# Output of a DFT surrogate for materials that may not exist (not calculations)

CaNb3Si2Ir3 in P4/mmm was studied in ML-r²SCAN, where its product of electrical resistivity ρ and carrier mean free path λ equals 20 ×10⁻¹⁶ Ω m².
Within ML-r²SCAN, Ta9Mg2 in C2/m is found to have an unscreened plasma energy (minimum over polarisation directions) of 2.8 eV.
Within ML-r²SCAN, HfNi8 in I4/mmm is found to have an energy of the lowest plasmon mode of 12 eV.
LaPd2 in Fd-3m was studied in ML-r²SCAN, where its interband contribution to ε2 at 1 eV equals 39.
Within ML-r²SCAN, Zr3RhPtAuCu3 in P-6 is found to have a θD of 300 K.
Cu-site Ta in cuprite red copper oxide was studied in ML-HSE06 (remark: further charges may be stable), where its (+/0) level's depth below the conduction band minimum equals 0.8 eV.
Within ML-r2SCAN+rVV10, InAl2Cl8 in P3m1 is found to have an estimated ∂Eg/∂(ln V) of 0.6 eV.
Ca3CuSn3Pd4Pt2 in Cm was studied in ML-r²SCAN, where its inverse volume compressibility equals 85 GPa.
Sc5Ge2S3 in C2/m was studied in ML-r²SCAN, where its total DOS at the Fermi energy equals 0.25 per eV per atom.
S-site N in K2ZnSb(SH)S3 in P-1 was studied in ML-DD-RSH-CAM (remark: further charges may be stable), where its (0/-) level's depth below the conduction band minimum equals 2.6 eV.
Within ML-r²SCAN, GePt2Zn8 in Immm is found to have an ωp,max of 6.6 eV.
Within ML-r2SCAN+U, CoFeP2O6 in P1 is found to have a phonon contribution to the Helmholtz free energy (T = 1000 K) of -165 meV atom⁻¹.